Values estimated by a neural network for known or invented materials:

Ti2VPt2Au (P-1) / ML-r²SCAN / estimated VBM–CBM gap: 0.00 eV